Estimated by a model fitted to DFT

Compound & Functional & Work of separation (WoS) [J/m2] \\
\hline
FeS$_2$(100) (Pa$\bar{3}$)/InGaP$_2$(100) (P$\bar{4}$m2) [zincblende (110)] interface & ML-predicted r2SCAN+rVV10 & 1.05 \\